Machine-learning estimates, not calculations

yttrium trifluoride (Pnma), migration of the B interstitial, orthorhombic, +1 charge state
functional: estimated r2SCAN meta-GGA
migration barrier: 1.06 eV

zinc-blende ZnS (F4̄3m), O(S)-v(Zn) complex
functional: ML-estimated HSE06 hybrid DFT
remark: shallow levels aren't counted
(+/0) thermodynamic transition level above the valence band edge: 0.28 eV

θ-aluminium oxide, F(O)-Feᵢ complex
functional: estimated HSE06 hybrid DFT
remark: shallow levels aren't counted
(2+/+) thermodynamic transition level above the valence band edge: 3.49 eV

2H-tungsten diselenide (P6₃/mmc), Hf(W)-N(Se) complex
functional: surrogate HSE06 hybrid DFT
remark: shallow levels aren't counted
(2−/3−) thermodynamic transition level above the valence band edge: 1.26 eV

HfO2 (Pca21), Ti on Hf's site next to interstitial Cu
functional: ML-predicted HSE06 hybrid DFT
remark: shallow levels aren't counted
(3+/2+) thermodynamic transition level below the conduction band edge: 5.34 eV

HZO (Pc), Cd(Hf)-Mg(Zr) complex, ordered alloy
functional: ML-HSE06 hybrid DFT
binding energy Eb (neutral defects, > 0 is attractive): 1.19 eV

cubic scandium(III) oxide (Ia3̄), Be(Sc)-Cᵢ complex
functional: estimated HSE06 hybrid DFT
binding energy Eb (Be(Sc) (q = -1) + Cᵢ (q = +2) ⇌ (Be(Sc)-Cᵢ) (q = +1), > 0 is attractive): 2.95 eV

hexagonal lanthanum(III) oxide, Se(O)-Si(O) complex
functional: ML-estimated HSE06 hybrid DFT
binding energy Eb (Se(O) (q = 0) + Si(O) (q = -2) ⇌ (Se(O)-Si(O)) (q = -2), > 0 is attractive): 0.52 eV

bixbyite In2O3 (Ia-3), Mo on In's site next to a vacancy of O
functional: ML-estimated HSE06 hybrid DFT
binding energy Eb (Mo(In) (q = +1) + v(O) (q = +1) + e⁻ ⇌ (Mo(In)-v(O)) (q = +1), > 0 is attractive): 0.37 eV

yttrium oxyfluoride (R3̄m), migration of the W interstitial, rhombohedral, +2 charge state
functional: ML-estimated r2SCAN meta-GGA
migration barrier: 1.69 eV

4H-SiC (P63mc), Se on C's site next to interstitial H
functional: ML-predicted HSE06 hybrid DFT
binding energy Eb (Se(C) (q = +2) + Hᵢ (q = -1) ⇌ (Se(C)-Hᵢ) (q = +1), > 0 is attractive): 1.6 eV

gallium(III) arsenide, Se(As)-Liᵢ complex
functional: ML-estimated HSE06 hybrid DFT
remark: shallow levels aren't counted
(2+/0) thermodynamic transition level above the valence band edge: 1.2 eV

zirconium oxide (P4₂/nmc), migration of the N interstitial, tetragonal, +1 charge state
functional: ML-predicted HSE06 hybrid DFT
migration barrier: 1.5 eV

zinc-blende boron arsenide, F(As)-Li(B) complex
functional: surrogate HSE06 hybrid DFT
binding energy Eb (F(As) (q = +1) + Li(B) (q = -1) ⇌ (F(As)-Li(B)) (q = 0), > 0 is attractive): 3.58 eV

aluminum arsenide, Nb–vacancy pair moving on the Al sublattice, -4 charge state
functional: surrogate r2SCAN meta-GGA
migration barrier: 2.09 eV

alpha-quartz SiO2 (P3221), C on O's site next to Nb on Si's site
functional: ML-estimated HSE06 hybrid DFT
remark: shallow levels aren't counted
(4+/3+) thermodynamic transition level above the valence band edge: 0.08 eV

zinc(II) oxide, Be(Zn)-Li(Zn) complex
functional: ML-HSE06 hybrid DFT
binding energy Eb (Be(Zn) (q = 0) + Li(Zn) (q = 0) ⇌ (Be(Zn)-Li(Zn)) (q = 0), > 0 is attractive): 0.52 eV

dicopper oxide (Pn3̄m), migration of the S interstitial, cuprite, -2 charge state
functional: estimated r2SCAN meta-GGA
migration barrier: 0.39 eV

molybdenite (molybdenum(IV) sulfide) (P6₃/mmc), C(S)-Sn(Mo) complex
functional: surrogate HSE06 hybrid DFT
binding energy Eb (Fermi level in the middle of the gap, > 0 is attractive): 0.47 eV

cadmium telluride, I(Te)-La(Cd) complex
functional: ML-HSE06 hybrid DFT
remark: shallow levels aren't counted
(2+/0) thermodynamic transition level above the valence band edge: 1.4 eV

IGZO (P2/m), Al(Zn)-Hf(In) complex, ordered alloy
functional: ML-estimated HSE06 hybrid DFT
binding energy Eb (Al(Zn) (q = +1) + Hf(In) (q = +1) ⇌ (Al(Zn)-Hf(In)) (q = +2), > 0 is attractive): -0.19 eV

cubic diamond (carbon), substitutional Pd dopant next to vanadium at an interstitial site
functional: surrogate HSE06 hybrid DFT
remark: shallow levels aren't counted
(2+/+) thermodynamic transition level above the valence band edge: 0.62 eV

zirconium mononitride (Fm3̄m), Ge–vacancy pair moving on the Zr sublattice, rock-salt
functional: ML-predicted r2SCAN meta-GGA
migration barrier: 3.5 eV

rutile stannic oxide (P4₂/mnm), Crᵢ-Liᵢ complex
functional: ML-HSE06 hybrid DFT
binding energy Eb (neutral defects, > 0 is attractive): 0.39 eV